Machine-learning estimates, not calculations

Within ML-hybrid DFT (HSE06), a nearest-neighbor Sb_{Ga}–Cu_{i} pair in beta-gallia is found to have a binding energy (positive if they attract) (Fermi level at mid-gap) of -0.62 eV.

Within surrogate hybrid DFT (HSE06), a complex of palladium on a lattice site and a vanadium interstitial in diamond cubic elemental silicon (space group Fd-3m, #227) is found to have a binding energy (positive if they attract) (between neutral defects) of 1.6 eV.